Within ML-r2SCAN meta-GGA, a Tl2Ti2O7(111) slab (No. 227) is found to have an E_vac − E_VBM of 6.7 eV.
The (0001) surface of Al2GeTe4 (R-3m) was studied in ML-r²SCAN+rVV10, where its E_vac − E_VBM equals 4.7 eV.
Within ML-r²SCAN+rVV10, a Tl2TeO4(113) slab (No. 2) is found to have an E_vac − E_VBM of 5.6 eV.
Within ML-r²SCAN+rVV10, a (NH4)2Zn2P6O18·8H2O(011) slab (No. 2) is found to have an E_vac − E_VBM of 7.3 eV.
A (110) slab of calcium monotelluride (CaTe) (No. 225) was studied in ML-r²SCAN+rVV10, where its E_vac − E_VBM equals 4.8 eV.
The (201) surface of AgGeF3 (Cmc21) was studied in ML-r2SCAN meta-GGA, where its E_vac − E_VBM equals 6.5 eV.
Within ML-r²SCAN+rVV10, the (10-10) surface of MgNb2O4 (P-3m1) is found to have an E_vac − E_VBM of 3.8 eV.
Within ML-r²SCAN+rVV10, a Li2HfTe3(001) slab (No. 12) is found to have an E_vac − E_VBM of 3.9 eV.